formula	space group	case	theory	result
Cu₂NiGaS₄ (1 0 2) surface	No. 121	-	ML-DFT-r2SCAN	electron work function 5.74 eV
Co₂Ni₆Ir	No. 12	Co–Ir exchange defect, charge: 0	ML-DFT-r2SCAN	formation energy of a pair of neighbouring anti-site defects -0.22 eV